Co–Zr–Zn–Pb glass (53 at.% Co, 22 at.% Zr, 16 at.% Zn and 9 at.% Pb) | ML-r2SCAN (remark: a learned potential made the glass) | formation energy E_f -0.01 eV per atom
amorphous In85Sn10P5 oxide | ML-r2SCAN+rVV10 (remark: a learned potential made the glass) | formation energy E_f -1.84 eV per atom
Al0.61Si0.35Zr0.04Ox glass | ML-r2SCAN+rVV10 (remark: a learned potential made the glass) | formation energy E_f -3.11 eV per atom
Zn0.46Sn0.24Ge0.17In0.13Ox glass | ML-r2SCAN+rVV10 (remark: a learned potential made the glass) | formation energy E_f -1.69 eV per atom
Al0.49Hf0.42Ti0.09Ox glass | ML-r2SCAN+rVV10 (remark: a learned potential made the glass) | formation energy E_f -3.46 eV per atom
amorphous Fe79B18Ga3 | ML-r2SCAN (remark: a learned potential made the glass) | formation energy E_f 0.04 eV per atom
Si-Al-Ba-Ca-O-N glass (cation ratio Si:Al:Ba:Ca = 70:13:11:6, N/(N+O) = 0.18) | ML-r2SCAN+rVV10 (remark: a learned potential made the glass) | formation energy E_f -2.71 eV per atom
Ta0.5La0.5Ox glass | ML-r2SCAN+rVV10 (remark: a learned potential made the glass) | formation energy E_f -3.46 eV per atom
gallium zinc indium oxide glass (Ga0.45Zn0.36In0.19O1.32) | ML-r2SCAN+rVV10 (remark: a learned potential made the glass) | formation energy E_f -1.82 eV per atom
amorphous Si52Hf36La12 oxide | ML-r2SCAN+rVV10 (remark: a learned potential made the glass) | formation energy E_f -3.32 eV per atom
Al–C–O glass (72 at.% Al, 22 at.% C and 6 at.% O, 2.229 g/cm3) | ML-r2SCAN+rVV10 (remark: a learned potential made the glass) | formation energy E_f -0.14 eV per atom
amorphous Hf51Sc27Zr22 oxide | ML-r2SCAN+rVV10 (remark: a learned potential made the glass) | formation energy E_f -3.75 eV per atom
Ta0.55Mg0.24Te0.15Ga0.06Ox glass | ML-r2SCAN+rVV10 (remark: a learned potential made the glass) | formation energy E_f -2.72 eV per atom
amorphous Hf54Al20Ge18Zr8 oxide | ML-r2SCAN+rVV10 (remark: a learned potential made the glass) | formation energy E_f -3.26 eV per atom
Hf0.68Si0.27Al0.05Ox glass | ML-r2SCAN+rVV10 (remark: a learned potential made the glass) | formation energy E_f -3.47 eV per atom
amorphous Ta48Ge37B15 oxide | ML-r2SCAN+rVV10 (remark: a learned potential made the glass) | formation energy E_f -2.49 eV per atom
amorphous Al59W41 oxide | ML-r2SCAN+rVV10 (remark: a learned potential made the glass) | formation energy E_f -2.69 eV per atom
LaZrBiOx glass (La:Zr:Bi = 77:19:4) | ML-r2SCAN+rVV10 (remark: a learned potential made the glass) | formation energy E_f -3.60 eV per atom
amorphous Hf67Ti33 oxynitride with 46% N | ML-r2SCAN+rVV10 (remark: a learned potential made the glass) | formation energy E_f -2.68 eV per atom
amorphous Sn39Si31Zn30 oxide | ML-r2SCAN+rVV10 (remark: a learned potential made the glass) | formation energy E_f -2.10 eV per atom
Pb0.41Bi0.34Ti0.25Ox glass | ML-r2SCAN+rVV10 (remark: a learned potential made the glass) | formation energy E_f -1.90 eV per atom
amorphous Si76Zr18Co6 oxynitride with 72% N | ML-r2SCAN+rVV10 (remark: a learned potential made the glass) | formation energy E_f -1.62 eV per atom
amorphous Si47Ta33Sc20 oxide | ML-r2SCAN+rVV10 (remark: a learned potential made the glass) | formation energy E_f -3.11 eV per atom
Ca0.44Zr0.33Al0.23Ox glass | ML-r2SCAN+rVV10 (remark: a learned potential made the glass) | formation energy E_f -3.41 eV per atom
ZnMgNbOx glass (Zn:Mg:Nb = 77:14:9) | ML-r2SCAN+rVV10 (remark: a learned potential made the glass) | formation energy E_f -1.91 eV per atom
Si-Al-O-N glass (cation ratio Si:Al = 62:38, N/(N+O) = 0.49) | ML-r2SCAN+rVV10 (remark: a learned potential made the glass) | formation energy E_f -2.05 eV per atom
amorphous Ge78As22 oxide | ML-r2SCAN+rVV10 (remark: a learned potential made the glass) | formation energy E_f -1.67 eV per atom
Si0.74Na0.15B0.11Ox glass | ML-r2SCAN+rVV10 (remark: a learned potential made the glass) | formation energy E_f -2.86 eV per atom
amorphous Si62Al25Zr7B6 oxynitride with 16% N | ML-r2SCAN+rVV10 (remark: a learned potential made the glass) | formation energy E_f -2.68 eV per atom
tantalum-gallium glass (70 at.% Ta and 30 at.% Ga) | ML-r2SCAN (remark: a learned potential made the glass) | formation energy E_f 0.02 eV per atom
amorphous Ta76Al16Mo8 oxide | ML-r2SCAN+rVV10 (remark: a learned potential made the glass) | formation energy E_f -3.00 eV per atom
Si0.5Na0.36B0.14Ox glass | ML-r2SCAN+rVV10 (remark: a learned potential made the glass) | formation energy E_f -2.72 eV per atom